Q: What does ML-r2SCAN+rVV10 with HSE06 band edges give for Au(111) on Ta2O5(100) (B-type pentoxide structure)?
A: The electron barrier height is 0.85 eV.

Q: What does ML-r²SCAN give for glassy Si0.57La0.22Y0.21O1.785 (remark: a learned potential made the glass)?
A: The ΔE_form is -3.30 eV/atom.

Task: estimate the ML-r2SCAN+U result for Cu8RuV7O32 [Cmm2].
Answer: electron band mass 2.9 mₑ

Q: What does ML-DD-RSH-CAM give for a Sm vacancy defect (Vac_Sm) in Rb2NaSmF6 [Fm-3m] (remark: further charges may be stable; 4f levels left out)?
A: The E(+/0) - E_VBM is 3.25 eV.